Learned estimates of DFT results for known or invented materials:

## Ca2Sb2O2Se3 (C2/m, No. 12)
ML-PBEsol results
predicted VBM–CBM gap: 0.36 eV

## amorphous SiO2-Y2O3-Ta2O5 (molar ratio 56.1:23:20.9)
ML-r2SCAN results
remark: a learned potential made the glass
ΔE_f: -3.20 eV atom⁻¹

## BaIrS3 (Fmm2), (010) surface
ML-r2SCAN results
surface energy: 0.40 J/m2

## Mn6H (P-4m2, No. 115)
ML-r2SCAN results
predicted VBM–CBM gap: 0.00 eV

## Cu2SrSi (Pmmn, No. 59), (100) slab
ML-r2SCAN results
surface energy: 1.03 J/m2

## Cd2CaSb2 (P-3m1, No. 164), Va_Cd center
ML-HSE06 results
remark: further charges may be stable
(0/−) thermodynamic transition level above the valence band edge: 0.01 eV

## B7H9Cl2GaN (C2/m, No. 12)
ML-HSE06 results
predicted VBM–CBM gap: 4.76 eV

## In0.9375Al0.0625As0.9375Sb0.0625/Al0.125Ga0.875Sb heterojunction, (001) orientation, at the in-plane lattice constant of GaSb
ML-HSE06 + spin-orbit coupling results
remark: this method failed a lab check
VBM of the first layer relative to the second layer: -0.48 eV

## CuS in bilayer form
ML-r2SCAN+rVV10 results
remark: this method failed a lab check
energy per unit area required to separate the layers: 0.382 J/m2

## AgSeS (P2/m, No. 10), (011) slab
ML-r2SCAN+rVV10 results
surface energy: 0.42 J/m2

## amorphous HfO2-La2O3 (molar ratio 68.4:31.6)
ML-r2SCAN+rVV10 results
remark: a learned potential made the glass
Young's modulus: 105 GPa

## GaP/In0.625Ga0.375As0.8125Sb0.1875 heterojunction, (001) orientation, at the in-plane lattice constant of Al0.625Ga0.375As
ML-HSE06 + spin-orbit coupling results
remark: this method failed a lab check
CBM of the second layer relative to the first layer: -0.45 eV

## amorphous SrO-In2O3-SiO2 (molar ratio 69.7:14.3:16)
ML-r2SCAN results
remark: a learned potential made the glass
dielectric constant κ (static): 12.9

## Fm-3m NaF(100) on P63/mmc InGaO3(10-10)
ML-r2SCAN+rVV10 with HSE06 band edges results
VBM of the film relative to the substrate: -2.61 eV

## GaAgZn (Pnma, No. 62)
ML-r2SCAN results
unscreened plasma frequency: 6.96 eV

## NbP2 (Fddd, No. 70)
ML-r2SCAN, quasi-harmonic to first order results
r2SCAN-calculated average linear thermal expansivity at room temperature: 6.6 10⁻⁶/K